Machine-learning estimates, not calculations

We ran ML-estimated hybrid DFT (HSE06) on Ta on Ga's site next to interstitial H in zinc-blende GaAs [F-43m] and found that its binding energy for Ta_Ga⁺¹ + H_i⁻¹ → (Ta_Ga-H_i)⁰ (energy released on pairing) is 0.93 eV.

We ran ML-hybrid DFT (HSE06) on Mg on In's site next to Ti on In's site in InGaZnO4 [P2/m] (an ordered alloy) and found that its binding energy for neutral pair from neutral constituents (energy released on pairing) is 2.91 eV.

When Li on Al's site next to Li on La's site in rhombohedral LaAlO3 [R-3c] is calculated with surrogate hybrid DFT (HSE06), the binding energy for Li_Al⁺¹ + Li_La⁰ → (Li_Al-Li_La)⁺¹ (energy released on pairing) is 1.33 eV.

When Si on C's site next to interstitial F in C [Fd-3m] is calculated with estimated hybrid DFT (HSE06), the binding energy for Fermi energy at mid-gap (energy released on pairing) is -0.22 eV.